InP/Al0.25Ga0.75Sb on AlP0.0625Sb0.9375(001) by ML-HSE06+SOC (remark: this method failed a lab check) -> conduction band lineup (Al<sub>0.25</sub>Ga<sub>0.75</sub>Sb measured from InP) 0.67 eV
Zn<sub>0.875</sub>Cd<sub>0.125</sub>S<sub>0.625</sub>Te<sub>0.375</sub>/AlP heterojunction, strained to GaAs (001) by ML-HSE06+SOC (remark: this method failed a lab check) -> conduction band lineup (AlP measured from Zn<sub>0.875</sub>Cd<sub>0.125</sub>S<sub>0.625</sub>Te<sub>0.375</sub>) -0.34 eV
Al<sub>0.5625</sub>Ga<sub>0.4375</sub>As<sub>0.625</sub>P<sub>0.375</sub>/In<sub>0.3125</sub>Al<sub>0.5</sub>Ga<sub>0.1875</sub>As heterojunction, strained to GaAs (001) by ML-HSE06+SOC (remark: this method failed a lab check) -> conduction band lineup (In<sub>0.3125</sub>Al<sub>0.5</sub>Ga<sub>0.1875</sub>As measured from Al<sub>0.5625</sub>Ga<sub>0.4375</sub>As<sub>0.625</sub>P<sub>0.375</sub>) 0.03 eV
Hg<sub>0.125</sub>Mg<sub>0.875</sub>Se<sub>0.625</sub>Te<sub>0.375</sub>/In<sub>x</sub>Al<sub>1−x</sub>P (x = 0.875) heterojunction, strained to GaSb (001) by ML-HSE06+SOC (remark: this method failed a lab check) -> conduction band lineup (In<sub>0.875</sub>Al<sub>0.125</sub>P measured from Hg<sub>0.125</sub>Mg<sub>0.875</sub>Se<sub>0.625</sub>Te<sub>0.375</sub>) -0.47 eV
Zn<sub>x</sub>Cd<sub>1−x</sub>Se (x = 0.4375)/Zn<sub>0.4375</sub>Cd<sub>0.1875</sub>Mg<sub>0.375</sub>Se<sub>0.5625</sub>Te<sub>0.4375</sub> heterojunction, strained to InP (110) by ML-HSE06+SOC (remark: this method failed a lab check) -> conduction band lineup (Zn<sub>0.4375</sub>Cd<sub>0.1875</sub>Mg<sub>0.375</sub>Se<sub>0.5625</sub>Te<sub>0.4375</sub> measured from Zn<sub>0.4375</sub>Cd<sub>0.5625</sub>Se) 0.71 eV
InAs<sub>1−x</sub>P<sub>x</sub> (x = 0.875)/In<sub>0.75</sub>Al<sub>0.1875</sub>Ga<sub>0.0625</sub>P heterojunction, strained to InP (001) by ML-HSE06+SOC (remark: this method failed a lab check) -> conduction band lineup (In<sub>0.75</sub>Al<sub>0.1875</sub>Ga<sub>0.0625</sub>P measured from InAs<sub>0.125</sub>P<sub>0.875</sub>) 0.31 eV
AlSb/In<sub>x</sub>Al<sub>1−x</sub>As (x = 0.1875) heterojunction, strained to InP (001) by ML-HSE06+SOC (remark: this method failed a lab check) -> conduction band lineup (In<sub>0.1875</sub>Al<sub>0.8125</sub>As measured from AlSb) -0.12 eV
GaAs<sub>1−x</sub>P<sub>x</sub> (x = 0.125)/Si<sub>1−x</sub>Ge<sub>x</sub> (x = 0.3125) heterojunction, strained to Si<sub>0.5</sub>Ge<sub>0.5</sub> (001) by ML-HSE06+SOC (remark: this method failed a lab check) -> conduction band lineup (Si<sub>0.6875</sub>Ge<sub>0.3125</sub> measured from GaAs<sub>0.875</sub>P<sub>0.125</sub>) -0.40 eV